Li₃Ir (#194) by ML-DFT (r2SCAN) -> shear modulus 20 GPa
Cs3Cu2Cl7 (Ccce), (010) surface, from the bulk band edges by ML-r²SCAN+rVV10 -> ionization potential 5.0 eV
Zn2WO5 (C2/c), (110) surface by ML-DFT (r2SCAN) -> surface energy 0.7 J/m²
43La₂O₃–13.3Y₂O₃–23.4TiO₂–20.3GeO₂ glass (mol%) by ML-r²SCAN+rVV10 (remark: a learned potential made the glass) -> formation energy -3.5 eV/atom
Sc3AlTe7Pd2 (C2/m) by ML-r²SCAN+rVV10, from the Fermi surface -> mean plasma frequency 1.9 eV
Al0.125Ga0.875As0.25P0.75/In0.375Al0.3125Ga0.3125P on AlAs(001) by ML-HSE06+SOC (remark: this method failed a lab check) -> electron barrier from the first layer into the second 0.1 eV
LiBr·2H₂O (#14), V_O⁰, O-rich growth conditions by ML-DFT (r2SCAN) -> defect formation energy 3.4 eV
BiAl₃(FeO₃)₄ (#155), Fe_Al by ML-r²SCAN with HSE06 band edges (remark: further charges may be stable) -> transition level above valence band (+1/0) 0.8 eV
ZnSi₂PN₅ (#36) by ML-DFT (r2SCAN) -> hole mass 1.5 m_e
In₂C₂O₇ (#12), Cᵢ, at the defect's most favorable μ limit by ML-r²SCAN with HSE06 band edges (remark: further charges may be stable) -> formation energy with Fermi level in mid gap 3.0 eV
amorphous SiO₂/HfO₂ with a mixed-oxide dipole layer (50% Mg, 50% Sc) by ML-DFT (r2SCAN) (remark: a learned potential made the glass; this method failed a lab check; the HfO2 is largely crystalline) -> threshold shift -0.26 V
Sr₃Zn₃Si₄O₁₄ (#1) by ML-DFT (r2SCAN) -> bulk modulus 81 GPa